Estimated by a model fitted to DFT

Task: estimate the surrogate HSE06 result for Ta at an Al site beside Cl replacing an O atom in α-Al2O3 (remark: shallow levels aren't counted).
Answer: thermodynamic 0/-1 level above the valence band 6.83 eV

Q: What does ML-r2SCAN give for the +2 state of W interstitial in SnO2 in P42/mnm (rutile)?
A: The migration barrier is 1.45 eV.

Q: What does ML-predicted HSE06 give for the +4 state of Mo interstitial in HfSiO4 (zircon-type)?
A: The long-range migration barrier is 1.05 eV.

Task: estimate the ML-HSE06 result for the Al_Ga-Cu_Ga pair in zinc-blende GaAs.
Answer: energy lowering upon pairing, Al_Ga(0) + Cu_Ga(0) → Al_Ga–Cu_Ga(0) 0 eV

Q: What does estimated HSE06 give for Zr_i [+1] in WSe2 in P63/mmc (bulk 2H)?
A: The migration barrier is 1.75 eV.

Task: estimate the ML-predicted HSE06 result for the Mg_Cu-Zr_Cu complex in cuprite Cu2O.
Answer: pair binding energy at total charge 0 0.83 eV

Q: What does estimated HSE06 give for a nearest-neighbor pair of interstitial Mn and N in place of one Si atom in c-Si?
A: The binding energy (positive if they attract) (N_Si(-1) + Mn_i(+1) → N_Si–Mn_i(0)) is 2.25 eV.

Task: estimate the ML-estimated HSE06 result for Au on Si's site next to Bi on C's site in 4H-SiC (remark: shallow levels aren't counted).
Answer: 0/-1 thermodynamic level below the CBM 1.42 eV

Task: estimate the ML-HSE06 result for the Mg_Ge substitutional defect in the first coordination shell of substitutional Si on the Ge site in quartz-type GeO2 (remark: shallow levels aren't counted).
Answer: thermodynamic charge transition level (-1/-2) from the valence band 3.02 eV

Task: estimate the surrogate HSE06 result for the first-neighbour pair formed by an extra Ni atom between lattice sites and Ta on the Ga sublattice in wurtzite GaN.
Answer: complex binding energy, Ta_Ga(+2) + Ni_i(+1) → Ta_Ga–Ni_i(+3) -1.02 eV

Q: What does ML-predicted HSE06 give for a complex of a Cu atom occupying a Ga site and a Fe atom occupying a Ga site in β-Ga2O3 (remark: shallow levels aren't counted)?
A: The transition level above valence band (+1/0) is 0.76 eV.

Q: What does surrogate r2SCAN give for the +2 state of diffusing Co interstitials in LaAlO3 in R-3c (rhombohedral)?
A: The migration barrier is 2.2 eV.

Q: What does ML-estimated HSE06 give for an Al_Ge substitution next to Ba in place of one Ge atom in germanium (remark: shallow levels aren't counted)?
A: The ε(0/-1) above the valence band maximum is 0.36 eV.

Q: What does estimated HSE06 give for Ag on Si's site next to a vacancy of Si in Si2N2O in Cmc21 (remark: shallow levels aren't counted)?
A: The transition level above valence band (-4/-5) is 4.3 eV.

Q: What does estimated HSE06 give for substitutional Ta on the Mo site as a nearest neighbour of Ta occupying one Mo site in 2H-MoS2?
A: The binding energy (positive if they attract) (between neutral defects) is -0.18 eV.

Task: estimate the ML-predicted HSE06 result for a complex of interstitial C and an extra, interstitial O atom in β-Si3N4 (remark: shallow levels aren't counted).
Answer: transition level above valence band (+2/+1) 0.62 eV

Q: What does ML-predicted HSE06 give for substitutional Al on the B site immediately neighbouring Re on the B sublattice in zinc-blende BAs (remark: shallow levels aren't counted)?
A: The ε(+1/0) referenced to the valence band edge is 1.17 eV.

Task: estimate the estimated HSE06 result for a Ga atom occupying an O site next to Mg on the Si site in α-quartz SiO2 (remark: shallow levels aren't counted).
Answer: +2/+1 ionization level above the VBM 1.99 eV

Q: What does estimated HSE06 give for the interstitial As atom in charge state +1 in HfO2 (polar orthorhombic)?
A: The migration barrier is 1.57 eV.

Task: estimate the estimated HSE06 result for Ca on Mg's site next to Se on O's site in MgO in Fm-3m (remark: shallow levels aren't counted).
Answer: E(+1/0) − E_VBM 1.24 eV

Task: estimate the estimated HSE06 result for a single N interstitial paired with one Be atom in place of a host Zr atom at nearest-neighbour distance in monoclinic ZrO2.
Answer: binding energy at E_F = the conduction band's bottom -0.34 eV

Task: estimate the ML-predicted HSE06 result for a nearest-neighbor pair of a Mg atom occupying a B site and Li on the B site in bulk hexagonal BN (remark: shallow levels aren't counted).
Answer: ε(0/-1) above the valence band maximum 2.24 eV

Task: estimate the ML-HSE06 result for the Be_Al-N_i pair in wurtzite AlN.
Answer: stabilization energy of the pair in Be_Al(0) + N_i(+1) → Be_Al–N_i(+1) 2.02 eV

Task: estimate the estimated HSE06 result for P on O's site next to interstitial Na in HfZrO4 in Pc (an ordered alloy) (remark: shallow levels aren't counted).
Answer: depth of the +6/+4 level below the CBM 3.62 eV